According to ML-r2SCAN meta-GGA, tetragonal La3Sc2SbTe2S in P4/nmm has an estimated band gap of 0.00 eV. According to ML-r2SCAN meta-GGA, amorphous Fe51Co23B26 alloy (at.%) (remark: a learned potential made the glass; the modulus is about 15% above a fully relaxed glass's) has a Young's modulus of 192 GPa. At the ML-r2SCAN meta-GGA level, VIr3/c-BN (001) shows an interface energy of 4.31 J/m². According to ML-r2SCAN meta-GGA, tetragonal LuVRh2SbAs in P-4m2 (temperature: 300) has a mean lattice thermal conductivity with one isotope of each element at 300 K by the Boltzmann equation in r2SCAN of 9.0 W/(m K). According to ML-r2SCAN+rVV10, AlBi4B3O12 in C2/c has a hole mass of 2.11 m_e. At the ML-HSE06+SOC level, Al0.0625Ga0.9375Sb/In0.875Ga0.125Sb on GaSb(110) (remark: this method failed a lab check) shows a hole barrier from the first layer into the second of -0.36 eV. According to ML-r2SCAN+rVV10, monoclinic TaVO5 in P21/m has a shear modulus of 46.8 GPa. At the ML-r2SCAN+rVV10 level, a-La2O3–Sc2O3 (95 mol% La2O3, 5 mol% Sc2O3) (remark: a learned potential made the glass) shows a Young's modulus of 77 GPa.